compound; method; remark; Young's modulus [GPa]
glassy Co₇₉Ca₁₂P₉; ML-r²SCAN; "a learned potential made the glass; the modulus is about 15% above a fully relaxed glass's"; 106
Ge₃₀Te₁₃S₅₇ glass; ML-r2SCAN+rVV10; a learned potential made the glass; 16.8
Si₀.₄₅La₀.₃₁Ba₀.₂₄O₀.₈₃₆N₀.₅₁₃ glass; ML-r2SCAN+rVV10; a learned potential made the glass; 75
Si₀.₉₅Mg₀.₀₅O₀.₇₈N₀.₇₈ glass; ML-r2SCAN+rVV10; a learned potential made the glass; 162
amorphous Ba61Sc39 oxide; ML-r2SCAN+rVV10; a learned potential made the glass; 54
Ge₁₃Si₃₅As₂₉Te₂₃ glass; ML-r2SCAN+rVV10; a learned potential made the glass; 42.6
Ge₁₆As₇Te₄₂Se₃₅ glass; ML-r2SCAN+rVV10; a learned potential made the glass; 16.7
amorphous N55Al38Ti7 oxide; ML-r2SCAN+rVV10; a learned potential made the glass; 62
Ge₃₆As₃₁Se₃₃ glass; ML-r2SCAN+rVV10; a learned potential made the glass; 32.5
amorphous Sn93Ga4As3 oxide; ML-r2SCAN+rVV10; a learned potential made the glass; 126
amorphous Y32Zr26Si25C17 oxide; ML-r2SCAN+rVV10; a learned potential made the glass; 95
(In₂O₃)₀.₃₀₈(Al₂O₃)₀.₂₃₉(Ga₂O₃)₀.₁₆₂(SnO₂)₀.₂₉₁ glass; ML-r2SCAN+rVV10; a learned potential made the glass; 122
(SiO₂)₀.₈₂₈(B₂O₃)₀.₀₇₅(GeO₂)₀.₀₉₇ glass; ML-r2SCAN+rVV10; a learned potential made the glass; 56
(SiO₂)₀.₇₉(TiO₂)₀.₁₆(SrO)₀.₀₅ glass; ML-r2SCAN+rVV10; a learned potential made the glass; 62
amorphous Y59H22N19 at 1.806 g/cm³; ML-r2SCAN+rVV10; a learned potential made the glass; 58
As₁₈B₃₉Se₄₃ glass; ML-r2SCAN+rVV10; a learned potential made the glass; 37.4
(WO₃)₀.₄₁₇(HfO₂)₀.₃₉₃(Sc₂O₃)₀.₁₉ glass; ML-r2SCAN+rVV10; a learned potential made the glass; 85
amorphous Si81Ge19 oxide; ML-r2SCAN+rVV10; a learned potential made the glass; 63
(Al₂O₃)₀.₃₉₈(Y₂O₃)₀.₃₇₂(HfO₂)₀.₂₃ glass; ML-r2SCAN+rVV10; a learned potential made the glass; 128
amorphous Zn72Mg28 oxide; ML-r2SCAN+rVV10; a learned potential made the glass; 95
glassy Fe₆₃P₃₇; ML-r²SCAN; "a learned potential made the glass; the modulus is about 15% above a fully relaxed glass's"; 156
Ga₀.₈₄Mg₀.₁₆O₀.₈₄₈N₀.₃₈₁ glass; ML-r2SCAN+rVV10; a learned potential made the glass; 128
(WO₃)₀.₈₆₄(Bi₂O₃)₀.₁₃₆ glass; ML-r2SCAN+rVV10; a learned potential made the glass; 37.2
Ge₂₅Sb₇₅ glass (at.%); ML-r2SCAN+rVV10; a learned potential made the glass; 36.2